# Neural-network predictions (not calculations)

Crystal, Space group, System, Method, Remark, Result
δ-Ni2Si(101)/trigonal AlPO4(0001) Schottky contact, -, -, ML-r2SCAN+rVV10 with HSE06 band edges, this method failed a lab check, n-type barrier height 3.45 eV
amorphous SiO2/HfO2 with an oxide layer of 75% La and 25% Ti, -, -, ML-r²SCAN, a learned potential made the glass; this method failed a lab check; the HfO2 is largely crystalline, ΔV_T -0.496 V
MnHgBaTe3, "Cmcm, orthorhombic", -, ML-r2SCAN+rVV10, without LO-TO splitting, highest phonon wavenumber at q = 0 (without LO–TO splitting) 170 cm-1
"P63/mcm Y5Si3(0001) on P41212 SiO2(101), fit 2", -, -, ML-r2SCAN+rVV10 with HSE06 band edges, this method failed a lab check, n-type barrier height 2.02 eV
Zn3CdB8Pb4O24, C2, -, ML-r²SCAN, -, G 58 GPa
Zn2GaTe6, C2/m, -, ML-rev-vdW-DF2, -, E_f -0.16 eV/atom
junction between ZnS0.0625Se0.9375 and In0.125Al0.875As on GaAs(001), -, -, ML-HSE06 + SOC, this method failed a lab check, conduction band offset of In0.125Al0.875As with respect to ZnS0.0625Se0.9375 0.14 eV
monolayer SnO on IrTe2, -, -, ML-r2SCAN+rVV10 with HSE06 band edges, this method failed a lab check, n-type barrier height 2.26 eV
RhPtAgCu9Be4, "F-43m, cubic", -, ML-r²SCAN, -, G 66 GPa
Cd4ErBa, "P6/mmm, hexagonal", -, ML-r²SCAN, -, unscreened plasma frequency 3.77 eV
ScGa2/3C-SiC(110) Schottky contact, -, -, ML-r2SCAN with HSE06 band edges, this method failed a lab check, n-type barrier height 0.62 eV
Al2Be2O5, "C2, monoclinic", -, ML-r²SCAN, -, bulk modulus B_0 210 GPa
AuPd3Zn2Al2(010) surface, "Cm, monoclinic", -, ML-r²SCAN, -, γ_surf 1.30 J m-2
Zr2AlFeCo, P4/mbm, "Co and Fe on each other's sites, charge: 0", ML-r²SCAN, -, energy cost of swapping two nearby atoms 0.01 eV
ordered Ga4Si1.5Ge1.5O12, "P21/c, monoclinic", -, ML-r2SCAN+rVV10, -, hole mass 7.0 m_0
TiN(001) on YAlO3(001) (orthorhombic perovskite structure), -, -, ML-r2SCAN+rVV10, this method failed a lab check, ideal work of separation (W_sep) 1.44 J m-2
Al2UGd2GeB2O14, "C2/m, monoclinic", -, ML-HSE06, -, optical dielectric constant 3.79
MoHfC2(10-14) surface, "P63/mmc, hexagonal", -, ML-r²SCAN, -, γ_surf 2.85 J m-2
amorphous Fe58Co23Nb14Al5, -, -, ML-r²SCAN, a learned potential made the glass, energy of formation ΔE_f 0.07 eV/atom
junction between β-Al0.75Ga1.25O3 and β-Al0.75In0.5Ga0.75O3 on β-Ga2O3(001), -, -, an ML model of a dielectric-dependent hybrid + SOC, this method failed a lab check, valence band offset of β-Al0.75Ga1.25O3 with respect to β-Al0.75In0.5Ga0.75O3 -0.18 eV
BeLi6I8(311) surface, "Fm-3m, cubic", -, ML-r²SCAN, -, γ_surf 0.11 J m-2
La5Ge3(010) surface, "C2/m, monoclinic", -, ML-r²SCAN, -, γ_surf 0.89 J m-2
amorphous Hf76Si19Te5 oxide, -, -, ML-r2SCAN+rVV10, a learned potential made the glass, energy of formation ΔE_f -3.44 eV/atom
PbTiMg3Ba4O11, "C2/c, monoclinic", -, ML-r²SCAN, -, r2SCAN-BTE orientationally averaged lattice thermal conductivity at 300 K in the isotopically pure limit 2.78 W/m·K